Source of all values: a machine-learned model estimating the named method's output, not calculations or measurements. Some random noise has been added.

Surrogate r2SCAN predicts the solute segregation energy (energy with the dopant at its preferred interface site less that with it in the semiconductor) for the ScGe (CrB type)/Ge(001) interface with titanium at an interstitial site (remark: an idealized interface) to be -1.04 eV.
For reference, the surrogate r2SCAN best-site segregation energy for the W_i defect placed at the ErSi (CrB type)-on-Si(110) interface (remark: an idealized interface) is about -1.75 eV.
The surrogate r2SCAN data give the dopant segregation energy (positive if the dopant prefers the semiconductor interior to every interface site) for an interstitial aluminum atom at the interface between Ca and Ge(001) (remark: an idealized interface) as about -3.35 eV.
With exchange and correlation described by surrogate r2SCAN, the best-site segregation energy (interface minus semiconductor interior) for cobalt at an interstitial site at an interface site in the LaNi3/Si(111) stack (remark: an idealized interface) is about -1.8 eV.
Method: surrogate r2SCAN; property: dopant segregation energy (best interface site relative to the semiconductor interior, negative if the interface is preferred); structure: the tin-on-Ge substitution where GdSi2 meets Ge(111) (remark: an idealized interface); value: -0.35 eV.
The surrogate r2SCAN bulk-to-interface segregation energy for an interstitial cobalt atom at the junction of Gd5Si3 (relaxed from COD 1533596) and Si(111) (remark: an idealized interface) is -1.8 eV.
